Values estimated by a neural network for possibly hypothetical materials (not first-principles results):

[ML-r2SCAN] rhombohedral SbCa2LaAu4 (R-3m, No. 166): interband contribution to ε_2 at 0.5 eV = 54
[ML-r2SCAN] monoclinic La4InSi12Ni9Au6 (Pm, No. 6): interband contribution to ε_2 at 0.5 eV = 61
[ML-r2SCAN+rVV10] Pt2RhTe6 (P-31m): interband contribution to ε_2 at 0.5 eV = 20.2
[ML-r2SCAN] orthorhombic Hf4GaO2 (Cmcm, No. 63): interband contribution to ε_2 at 0.5 eV = 47
[ML-r2SCAN] tetragonal Zr5SiSb2 (I4/mcm, No. 140): interband contribution to ε_2 at 0.5 eV = 67
[ML-r2SCAN] monoclinic Y2MgSn2 (C2/m, No. 12): interband contribution to ε_2 at 0.5 eV = 39.9
[ML-r2SCAN] tetragonal LaCoW2Bi (P4/mmm, No. 123): interband contribution to ε_2 at 0.5 eV = 27.7
[ML-r2SCAN] tetragonal Sr3Si4Bi (I4/mcm, No. 140): interband contribution to ε_2 at 0.5 eV = 19.4